Surrogate-model predictions

[ML-predicted r²SCAN+rVV10] NiAs (101̄1) [P6₃/mmc]/MoP₂ (010) [Cmc2₁] interface: work of separation = 2 J/m²
[ML-predicted r²SCAN+rVV10] KI (110) [Fm3̄m]/KCl (110) [Fm3̄m] interface: work of separation = 0.2 J/m²